Within ML-r2SCAN+rVV10 with HSE06 band edges, Ta(110) on M′-fergusonite-structured YTaO4(010) is found to have an electron barrier of 1.20 eV.